The following values are all machine-learning estimates of the named functional's results, rather than calculations or measurements. Some random noise has been added.

In the estimated r2SCAN description of Ir(111) on rutile-type RuO2(101) with a sheet density of 7.2e14 S atoms per cm² between them (remark: not checked against measurements), the separation energy per unit area (after relaxation, impurity kept on the side that minimizes the energy) is 0.0 J/m2.
Within estimated r2SCAN, the segregation energy (energy change on moving the dopant from inside the semiconductor to its most stable interface site) for interstitial B at the interface that Si(001) forms with Zr2Cu (remark: an idealized interface) comes to -4.9 eV.
System: substitutional As on the Si site at the interface that Si(001) forms with Er5Si3 (remark: an idealized interface); functional: estimated r2SCAN; best-site segregation energy: -1.3 eV.
With estimated r2SCAN, the relaxed interfacial work of separation for TiN(001) on quartz-type SiO2(0001) with H impurities at 7.8e14 cm⁻² trapped beneath the film (remark: not checked against measurements) is 0.22 J/m².
Estimated r2SCAN predicts the segregation energy (minimum dopant energy over interface sites minus its energy within the semiconductor) for Zn occupying one Ge site at the interface of TaPd2 (relaxed from COD 1523675) on Ge(110) (remark: an idealized interface) to be -1.42 eV.
The work of separation obtained with estimated r2SCAN+rVV10 for the Au(111)/RuO2(101) (rutile structure) stack with 7.2e14 Cl atoms per square centimetre between the layers (remark: this method has passed no lab check, and failed one on pairs that react) is 1.0 J/m².
Going by estimated r2SCAN, the work of separation (relaxed separated slabs minus the joined interface, per unit area, with the impurity on its preferred side) for a film of Au(001) on caesium chloride-type RuSi(110) with 8.4e14 B atoms per square centimetre at the interface (remark: not checked against measurements) should be 2.3 J/m2.
Note that the estimated r2SCAN interface segregation energy (lowest-energy interface site minus semiconductor bulk site) for a substitutional B atom at the plane of contact between Pt3Sn and Ge(001) (remark: an idealized interface) is about -0.4 eV.
The value we adopt for the estimated HSE06 defect-pair binding energy (all species neutral, positive for attraction) of the Mn-on-Al substitution adjacent to Ga on the Al sublattice in AlN (P63mc) is about 1.1 eV.
The separation energy per unit area (after relaxation, impurity kept on the side that minimizes the energy) that estimated r2SCAN+rVV10 assigns to NiAl(110) on TaN(110) (rock salt structure) with 2.4e14 C atoms per square centimetre where the two meet (remark: this method has passed no lab check, and failed one on pairs that react) is about 3.52 J/m2.
